A machine-learned model estimated all of the following values to approximate the stated functional; they are not calculations or measurements. Some random noise has been added.

The relaxed interfacial work of separation that surrogate r²SCAN+rVV10 assigns to Bi(0001)/C49-type TiSi<sub>2</sub>(010) with N at a coverage of 2.00 ML between film and substrate (remark: this method has passed no lab check, and failed one on pairs that react) is 0.6 J m-2.
For a system consisting of the P_Si substitutional defect where CuS<sub>2</sub> meets Si(110) (remark: an idealized interface), the surrogate r²SCAN dopant segregation energy is -0.6 eV.
The predicted interfacial dopant segregation energy for an interstitial Au atom at the interface of Ge(110) with an overlayer of Rh (fcc) (remark: an idealized interface), using surrogate r²SCAN, is -2.69 eV.
Surrogate r²SCAN minimum segregation energy (interface minus semiconductor interior, at the most favourable site) for Mg at a site normally held by Si placed at the TiSe-on-Si(001) interface (remark: an idealized interface): -2.7 eV.
The surrogate r²SCAN+rVV10 functional places the relaxed film-substrate work of separation for the interface between Na(110) and Sn-terminated Zr<sub>2</sub>SnC(0001) containing 13.8 atoms/nm² of S (remark: this method has passed no lab check, and failed one on pairs that react) at about 0.4 J m-2.
The entry for interstitial Mn trapped by a vacancy whose nearest neighbours include three Ge in Si-I records the surrogate HSE06 trapping energy (energy released when the neutral cluster binds one more neutral interstitial) as 3.8 eV.
The value we adopt for the surrogate r²SCAN interfacial work of separation of the Sn(100)/B-terminated ScB<sub>2</sub>(0001) stack with 5.4 F atoms per square nanometre between the layers (remark: not checked against measurements) is about 0.9 J m-2.
The surrogate r²SCAN prediction for the energy of segregation (dopant at the optimal interface site minus dopant in the semiconductor) of an interface between CoSi<sub>2</sub> and Si(110) containing a single Ge atom replacing Si (remark: an idealized interface) is 0.22 eV.
Turning to a defect pair of a zinc interstitial defect and a magnesium monovacancy in rocksalt MgO, the surrogate HSE06 pair binding energy (positive means attraction) for neutral pair from neutral constituents amounts to about 11.02 eV.
Using surrogate r²SCAN, we find that the segregation energy (energy change on moving the dopant from inside the semiconductor to its most stable interface site) for the Ni<sub>3</sub>Ge (Cu3Au type)/SiGe(001) heterointerface hosting an extra Nb atom between lattice sites (remark: an idealized interface) is -2.3 eV.
Estimated dopant segregation energy (positive if the dopant prefers the semiconductor interior to every interface site) for a single H interstitial at an interface site in the a-Ho<sub>0.7</sub>Si<sub>0.3</sub>O<sub>1.41</sub>N<sub>0.16</sub>/Ge(001) stack (remark: an idealized interface; a learned potential made the glass) (surrogate r²SCAN): -2.7 eV.
In surrogate r²SCAN, the relaxed work of separation (impurity left on the energetically preferred surface) associated with a film of Ag(111) on CoSi<sub>2</sub>(111) with Si at 0.42 monolayer coverage at the interface (remark: not checked against measurements) is 1.72 J m-2.
The surrogate r²SCAN number for the segregation energy (energy change on moving the dopant from inside the semiconductor to its most stable interface site) of a single H interstitial in the interfacial region of WSi<sub>2</sub>/SiGe(110) (remark: an idealized interface) is -1.4 eV.
